Estimates for ideal, clean interfaces

At the ML-estimated r²SCAN+rVV10 level, cubic zirconium nitride (100) deposited on hexagonal Zr3Al3C5(0001) shows a work of separation of 1.9 J/m^2.
At the ML-estimated r²SCAN+rVV10 level, ditungsten carbide (101) covered by tantalum(110) (remark: this method has passed no lab check, and failed one on pairs that react) shows a work of separation of 5.1 J/m^2.
According to ML-estimated r²SCAN+rVV10, Bi(0001) on TiSi-ended Ti5Si3(10−11) (Mn5Si3 structure) (remark: this method has passed no lab check, and failed one on pairs that react) has a work of separation of 1.3 J/m^2.
At the ML-estimated r²SCAN+rVV10 level, I4/mmm Gd2BiO2(001) on P-6m2 ZrTe(10-10) shows a work of separation of 2.1 J/m^2.
At the ML-estimated r²SCAN+rVV10 level, tetragonal lead titanate (100) deposited on rhombohedral Ag3AsSe3(11-20) shows a work of separation of 0.5 J/m^2.
According to ML-estimated r²SCAN+rVV10, tetragonal Zr5Te4(110) deposited on cubic lithium(100) has a work of separation of 1 J/m^2.
According to ML-estimated r²SCAN+rVV10, cubic titanium nitride (100) deposited on cubic iron(110) has a work of separation of 2.7 J/m^2.
According to ML-estimated r²SCAN+rVV10, tetragonal Mg2NF(001) deposited on hexagonal Al5C3N(0001) has a work of separation of 1.2 J/m^2.
At the ML-estimated r²SCAN+rVV10 level, orthorhombic Pd7Se4(010) deposited on orthorhombic zirconium disilicide (010) shows a work of separation of 3.4 J/m^2.
At the ML-estimated r²SCAN+rVV10 level, P-62m TaN(10-10) on R-3m LaCuO2(11-20) (remark: this method failed a lab check: work of separation) shows a work of separation of 2.6 J/m^2.
At the ML-estimated r²SCAN+rVV10 level, orthorhombic platinum digermanide (101) deposited on cubic neodymium antimonide (100) shows a work of separation of 1.7 J/m^2.
According to ML-estimated r²SCAN+rVV10, cubic TbMg(111) deposited on cubic NdCd(111) has a work of separation of 2.4 J/m^2.